{"compound": "amorphous 56TiO2–44HfO2 (mol%)", "method": "ML-r2SCAN+rVV10", "remark": "a learned potential made the glass", "mass density [g cm⁻³]": 6.51}
{"compound": "a-Sb13Ge8Se42Te37", "method": "ML-r2SCAN+rVV10", "remark": "a learned potential made the glass", "mass density [g cm⁻³]": 5.15}
{"compound": "amorphous 26.6Ta2O5–40.5ZrO2–32.9TiO2 (mol%)", "method": "ML-r2SCAN+rVV10", "remark": "a learned potential made the glass", "mass density [g cm⁻³]": 6.25}
{"compound": "amorphous 84SnO2–16SiO2 (mol%)", "method": "ML-r2SCAN+rVV10", "remark": "a learned potential made the glass", "mass density [g cm⁻³]": 5.87}
{"compound": "Ni49Ta27Si13Ge11 metallic glass", "method": "ML-r2SCAN", "remark": "a learned potential made the glass", "mass density [g cm⁻³]": 11.22}
{"compound": "a-Ge24Sr44S32", "method": "ML-r2SCAN+rVV10", "remark": "a learned potential made the glass", "mass density [g cm⁻³]": 4.14}
{"compound": "amorphous Sn46La35Ba19 oxynitride with 22% N", "method": "ML-r2SCAN+rVV10", "remark": "a learned potential made the glass", "mass density [g cm⁻³]": 6.09}
{"compound": "amorphous Zr79Zn21 oxide", "method": "ML-r2SCAN+rVV10", "remark": "a learned potential made the glass", "mass density [g cm⁻³]": 5.55}